# A fitted model's guesses (not simulated directly)

orthorhombic calcium titanium oxide (Pnma), Ti-site Nb (NbTi) | an ML model of the study of a defect (r2SCAN, against HSE06's band edges) (remark: further charges may be stable) | ΔH_f of the defect at E_F = E_VBM + E_g/2 in its most favorable growth limit: -1.07 eV
C2/m Sc2Si2O7(010) on P21/m V2O5(001) | ML-r2SCAN+rVV10 (remark: this method failed a lab check) | work of separation per unit area: 0.47 J/m²
monoclinic MgLaCaSbO6 (P21) | ML-r2SCAN meta-GGA | K_0: 149 GPa
trigonal Ca5Na2Si4S8 (P-3m1) | ML-r2SCAN meta-GGA | formation energy per atom: -1.63 eV atom⁻¹
KHg2InS4 (I-42m) | ML-r2SCAN+rVV10 | electron effective mass: 0.184 m0
HgCdTe (Hg content 68.75%)–ZnMgTe (Zn content 25%) heterointerface, strained to MgTe (110) | ML-HSE06 + SOC (remark: this method failed a lab check) | VBM of Hg0.6875Cd0.3125Te relative to Zn0.25Mg0.75Te: 0.90 eV
ScN(001)/Pt(111) interface | ML-r2SCAN+rVV10 with HSE06 band edges | Schottky barrier Φ_n: 0.15 eV
monoclinic Mn3TiP4O16 (Pm) | ML-r2SCAN+U | hole effective mass: 2.74 m0
In0.625Al0.375As0.625Sb0.375–InAsP (P content 37.5%) heterointerface, strained to InP (001) | ML-HSE06 + SOC (remark: this method failed a lab check) | CBM of InAs0.625P0.375 relative to In0.625Al0.375As0.625Sb0.375: -0.52 eV
rhombohedral TiNb3O6(10-11)/cubic K3AuO(110) heterojunction | ML-r2SCAN+rVV10 with HSE06 band edges | VBM of TiNb3O6 relative to K3AuO: 0.22 eV
LiAlO2(100)/Sc(0001) interface | ML-r2SCAN+rVV10 (remark: this method failed a lab check) | interface separation energy: 1.19 J/m²
tetragonal Cr2Co(001) surface (P4/mmm) | ML-r2SCAN meta-GGA | work function Φ: 4.12 eV
Nb2O5(100)/Al(001) interface | ML-r2SCAN+rVV10 (remark: this method failed a lab check) | interface separation energy: 1.38 J/m²
Na4CeO4 (C2/m), (010) surface | ML-r2SCAN+rVV10 | valence band maximum below the vacuum level: 3.70 eV
monolayer WSi2N4 on 1T-TaSe2 | ML-r2SCAN+rVV10 with HSE06 band edges (remark: this method failed a lab check) | Schottky barrier Φ_n: 2.01 eV
triclinic H16C13BrN9 (P-1) | ML-r2SCAN+rVV10 (remark: without LO-TO splitting) | highest Γ-point phonon frequency: 3433 cm^-1
PdPt3Pb4 (P63/mmc) | ML-r2SCAN meta-GGA | modulus of rigidity: 31.1 GPa
cubic PdHfLi2 (F-43m) | ML-r2SCAN meta-GGA | estimated band gap: 0.00 eV
cubic ZnSe(110) contacted by tetragonal MnAl(101) | ML-r2SCAN+rVV10 with HSE06 band edges (remark: this method failed a lab check) | Schottky barrier Φ_n: 0.42 eV
non-crystalline TiO2–SiO2–Nb2O5 (45.6 mol% TiO2, 43.3 mol% SiO2, 11.1 mol% Nb2O5) | ML-r2SCAN meta-GGA (remark: a learned potential made the glass) | static relative permittivity ε_r: 12.0
Zr3Re5Co (Pnma) | ML-r2SCAN meta-GGA | plasma energy ħω_p: 2.63 eV
Li in Ta at 600 K | ML-r2SCAN meta-GGA | free energy of solute segregation to grain boundaries: -0.89 eV
rhombohedral ZnMgTeSe (R3m), Zn-site Li (LiZn), optimal growth conditions for forming the defect | ML-r2SCAN+rVV10 with HSE06 band edges (remark: further charges may be stable) | formation energy with the Fermi level at midgap: -0.13 eV
C29H35NBa6 (P1) | ML-r2SCAN+rVV10 | electron effective mass: 3.7 m0